Surrogate-model predictions

## rutile GeO2, Zn on the Ge site paired with substitutional Zr on the Ge sublattice
surrogate HSE06 results
remark: shallow levels aren't counted
energy of the 0/-1 transition above the valence band top: 0.85 eV

## CaF2 (Fm-3m), Mg on Ca's site next to interstitial C
estimated HSE06 results
remark: shallow levels aren't counted
-1/-2 level, VBM-referenced: 9.33 eV